Rough figures, taken from calculations and perturbed at random

We ran approximate HSE06 on one F atom in place of a host O atom next to N on the O sublattice in ferroelectric orthorhombic HfO2 and found that its binding energy for all-neutral constituents is 3.49 eV. We ran approximate HSE06 on the La_Al-H_i pair in α-Al2O3 and found that its energy released by the reaction La_Al(0) + H_i(+1) → La_Al–H_i(+1) is 0.64 eV. We ran approximate HSE06 on the C_Si-N_C complex in β-SiC and found that its energy of the +1/0 transition below the conduction band bottom is 0.49 eV. We ran approximate HSE06 on the H interstitial adjacent to a single Si atom replacing Ga in CuAu-I ordered InGaAs2 (an ordered alloy) (remark: Si_Ga–H_i(+2) can rearrange into a lower defect) and found that its defect-pair binding energy for Si_Ga(+1) + H_i(+1) → Si_Ga–H_i(+2) is -0.33 eV. We ran approximate HSE06 on a lithium atom at an interstitial site beside carbon replacing an oxygen atom in α-quartz SiO2 in P3221 (remark: C_O–Li_i(+1) is lower with its parts further apart) and found that its complex binding energy, C_O(0) + Li_i(+1) → C_O–Li_i(+1) is -0.6 eV. When one Nb atom in place of a host Zr atom in the first coordination shell of substitutional N on the O site in monoclinic ZrO2 is calculated with approximate HSE06, the transition level above valence band (0/-1) is 4.01 eV. When mobile interstitial Ti carrying total charge 0 in silicon (unpaired electrons: 2) is calculated with approximate HSE06, the migration barrier (in all three dimensions) is 1.73 eV. When the O_N substitutional defect adjacent to C at a site normally held by Ga in wurtzite GaN is calculated with approximate HSE06, the (+2/+1) level measured from the valence band maximum is 2.24 eV. We ran approximate HSE06 on a nearest-neighbor pair of selenium at an arsenic site and sulfur at an arsenic site in zinc-blende GaAs (remark: the host may rearrange around S_As–Se_As(0)) and found that its position of the +2/0 level above the VBM is 1.07 eV. We ran approximate HSE06 on C occupying one N site and Al occupying one B site side by side in h-BN in P63/mmc and found that its binding energy of the pair in charge state +1 is 0.34 eV.